crystal  symmetry  system  functional  heat capacity weighted anharmonic linewidth percent of frequency
Bi4Se3BrCl7  P63mc  at 300 K  ML-r2SCAN+rVV10  4.94
Sr3InAs3  Cmce  at 300 K  ML-r2SCAN+rVV10  2.03
o-DyMnO3  -  300 K  ML-r2SCAN+U  1.90
NaHF2  R-3m  300 K  ML-r²SCAN  5.34
Na2AgAs3Pd3O15  I-4  300 K  ML-r²SCAN  2.87
GaTaO4  P2/c  300 K  ML-r²SCAN  1.87
Ruddlesden–Popper Nd2Ti2O5S2  -  300 K  ML-r²SCAN  4.03
Ga2S3  I41md  at 300 K  ML-r2SCAN+rVV10  1.28
RbInSe4  P4/nbm  300 K  ML-r2SCAN+rVV10  3.15
Ag2CdGeS4  I-42m  300 K  ML-r²SCAN  5.74
K2Zn(SO3)2  R-3m  at 300 K  ML-r²SCAN  6.38
Ba3Sr3Ti2S10  P3  300 K  ML-r2SCAN+rVV10  3.73